Estimates from a network trained on simulations for possibly hypothetical materials:

With ML-r²SCAN, we obtain for the V₂Ce₃ (1 0 1) surface [P4₂/mnm] a mean of the two principal surface stresses (tension positive) of 1.0 N/m.

Calculations on the CdBa (1 1 0) surface [Pm3̄m] with ML-r²SCAN yield a mean of the two principal surface stresses (tension positive) of 0.4 N/m.

Calculations on the MgY (1 0 0) surface [Pm3̄m] with ML-r²SCAN yield a mean of the two principal surface stresses (tension positive) of 1.0 N/m.

With ML-r²SCAN, we obtain for the Nb₈Mn₂Ca (1 1 0) surface [Pbam] a mean of the two principal surface stresses (tension positive) of 1.3 N/m.

Calculations on the (001) surface of GdCuSb2 [P4/nmm] with ML-r²SCAN yield a mean of the two principal surface stresses (tension positive) of 0.2 N/m.

With ML-r²SCAN+rVV10, we obtain for the Sb₄PSe₇ (0001) surface [P3̄m1] a mean of the two principal surface stresses (tension positive) of 0.2 N/m.

With ML-r²SCAN, we obtain for the HfNbSi (1 0 0) surface [Pnma] a mean of the two principal surface stresses (tension positive) of 1.8 N/m.

With ML-r²SCAN, we obtain for the TeSeO₆ (1 0 0) surface [Pbcm] a mean of the two principal surface stresses (tension positive) of 0.4 N/m.

Calculations on the (110) surface of RhNiSn4 [I422] with ML-r²SCAN yield a mean of the two principal surface stresses (tension positive) of 2.2 N/m.

With ML-r²SCAN, we obtain for the copper (101̄1) surface [P6₃/mmc] a mean of the two principal surface stresses (tension positive) of 1.7 N/m.

Calculations on the MnLi₃ (2 1 0) surface [Pm3̄m] with ML-r²SCAN yield a mean of the two principal surface stresses (tension positive) of 0.2 N/m.

With ML-r²SCAN, we obtain for the calcium titanate (1 1 0) surface [P4mm] a mean of the two principal surface stresses (tension positive) of 1.0 N/m.

With ML-r²SCAN, we obtain for the (001) surface of Y4RhAg [C2/c] a mean of the two principal surface stresses (tension positive) of 0.5 N/m.

With ML-r²SCAN, we obtain for the GaPt₂Ca₂ (0 0 1) surface [C2/c] a mean of the two principal surface stresses (tension positive) of 1.4 N/m.

Calculations on the Eu₃SiN (1 1 1) surface [Pm3̄m] with ML-r²SCAN yield a mean of the two principal surface stresses (tension positive) of 0.3 N/m.

With ML-r²SCAN, we obtain for the (112) surface of YNiSiAs [P4/nmm] a mean of the two principal surface stresses (tension positive) of 1.2 N/m.